Approximate values: calculated results with some random noise added.

With exchange and correlation described by approximate HSE06, the binding energy of the complex for neutral defects (positive if bound) for F on O's site next to In on Zn's site in wurtzite ZnO (P63mc) is about -0.32 eV.
The (0/−2) defect level below the bottom of the conduction band obtained with approximate HSE06 for N_O-N_O in monoclinic gallia is about 0.80 eV.
According to approximate r2SCAN, the minimum computed energy of the pair at 4.8 Å relative to the pair at its shortest separation (total charge -1) for v_Sc-v_O in cubic scandium(III) oxide equals about 0.99 eV.
The approximate r2SCAN E_rel (Al site, In₀.₅Al₀.₅As interior, main interface site = 0) for gallium substituted for aluminum or indium at the interface between In₀.₅Al₀.₅As and the InP(001) substrate (1.43×10¹⁴ per cm²) is 0.04 eV.
Approximate r2SCAN band offset shift (InAs − GaSb) for P in place of Sb at the interface of InAs on GaSb(001) (0.66×10¹⁴ per cm²): 0.00 eV.
The short answer is that the approximate HSE06 migration barrier for 3D percolation for O-vacancy-assisted migration of O-site F in zircon-type ZrSiO₄ (q=+3) (remark: The r2SCAN search in 324 sites also met a path whose top is at only about 2.3 eV) is about 2.77 eV.
[approximate PBE0] The (−1/−2) defect level below the bottom of the conduction band for Zn_In-N_O in bixbyite indium sesquioxide (#206) (remark: at or just beyond a band edge in HSE06) is about 0.02 eV.
Based on approximate r2SCAN with HSE06 band edges, the electron injection barrier for the Y₂Au/H-terminated diamond(001) interface (remark: this method failed its lab check) is estimated at about 3.0 eV.
Modelling an interstitial Li atom at the GaAs-on-Ge(110) interface (1.46×10¹⁴ per cm²) with approximate r2SCAN, one finds that the interfacial segregation energy relative to bulk GaAs is about -0.1 eV.
For Ta-vacancy-assisted migration of Ta-site Zn in bcc elemental tantalum, approximate r2SCAN gives the migration barrier for 3D percolation as 1.02 eV.
Result for the Er/AlAs(110) interface (remark: this method failed a lab check: a barrier's change between two contacts on one III–V crystal; this method failed a lab check: a barrier's change between two nitrides or other such compounds on Si or Ge; 4f levels left out), approximate r2SCAN with HSE06 band edges level, hole injection barrier: about 1.99 eV.
For the GB segregation free energy of copper containing dissolved osmium at 550 kelvin, approximate r2SCAN yields about -0.15 eV.
